Neural-network predictions for materials that may not exist (not first-principles results)

Formula, Symmetry, Method, Electron effective mass m* [m₀]
CsSeF6, R-3m, ML-DFT (r2SCAN), 8.1